The numbers that follow are not calculations or measurements: all are machine-learned estimates of what the specified method would give. Some random noise has been added.

The ML-predicted r²SCAN segregation energy (dopant energy at the best interface site minus that inside the semiconductor) for an extra silver atom between lattice sites at the buried interface of molybdenum (bcc)-covered silicon(001) (remark: an idealized interface) is -1.67 eV.
ML-predicted r²SCAN puts the segregation energy (best interface site versus semiconductor bulk, negative values favour pile-up) for phosphorus on a host lattice site at the plane of contact between barium monogermanide and silicon(001) (remark: an idealized interface) at -1.2 eV.
System: one fluorine atom in an interstitial position where osmium meets silicon(111) (remark: an idealized interface); functional: ML-predicted r²SCAN; dopant segregation energy: -0.5 eV.
At the ML-predicted r²SCAN level, the segregation energy (negative when the best interface site is more stable than a site inside the semiconductor) for phosphorus substituting for Ge at the boundary between germanium(111) and a film of zirconium disilicide (remark: an idealized interface) is -2.0 eV.
Within ML-predicted r²SCAN, the segregation energy (minimum dopant energy over interface sites minus its energy within the semiconductor) for an interface between iridium monosilicide (MnP type) and silicon(110) containing an extra iron atom between lattice sites (remark: an idealized interface) comes to -1.7 eV.
Evaluating the interfacial segregation energy (energy at the preferred interface site, taking the semiconductor interior as zero) for a single sulfur interstitial at the silicon(001) face beneath a layer of platinum (fcc) (remark: an idealized interface) with ML-predicted r²SCAN gives -2.2 eV.
Applied to one silver atom in an interstitial position at the YGa/silicon(111) interface (remark: an idealized interface), ML-predicted r²SCAN gives the segregation energy per dopant atom as -4.1 eV.
At the ML-predicted r²SCAN level, the segregation energy per dopant atom for an interstitial fluorine atom at the interface of lead on silicon(110) (remark: an idealized interface) is -2.55 eV.
Next is a single chromium interstitial at an interface site in the MgPd/silicon(111) stack (remark: an idealized interface), where ML-predicted r²SCAN puts the segregation energy (minimum dopant energy over interface sites minus its energy within the semiconductor) at -1.4 eV.
The ML-predicted r²SCAN result for the interfacial dopant segregation energy of an interface between Y₂Au and SiGe(110) containing a single hydrogen interstitial (remark: an idealized interface) is about -2.1 eV.
Applied to interstitial ruthenium at the interface of scandium monogermanide on SiGe(001) (remark: an idealized interface), ML-predicted r²SCAN gives the segregation energy per dopant atom as about -1.8 eV.
For reference, the ML-predicted r²SCAN bulk-to-interface transfer energy (dopant energy at the best interface site minus that in the semiconductor) for the phosphorus-on-Ge substitution at an interface site in the dimolybdenum boride/germanium(111) stack (remark: an idealized interface) is -1.4 eV.
The value we adopt for the ML-predicted r²SCAN best-site segregation energy of interstitial palladium at the interface between calcium digermanide (CaSi2 type) and silicon(111) (remark: an idealized interface) is -0.68 eV.
When one scandium atom in an interstitial position at an interface site in the Ni₅Ga₃/silicon(001) stack (remark: an idealized interface) is treated with ML-predicted r²SCAN, the bulk-to-interface segregation energy is -2.2 eV.
